Estimated by a model fitted to DFT

Within ML-estimated HSE06, a pair made of substitutional C on the Si site and substitutional Nb on the Si site (CSi–NbSi) in α-quartz SiO2 (P3221) is found to have a binding energy (positive if they attract) (C_Si(0) + Nb_Si(-1) + e⁻ → C_Si–Nb_Si(-2)) of 1.61 eV.

A pair made of substitutional C on the Ga site and substitutional Te on the As site (CGa–TeAs) in GaAs was studied in estimated HSE06, where its binding energy (positive if they attract) (between neutral defects) equals 1.12 eV.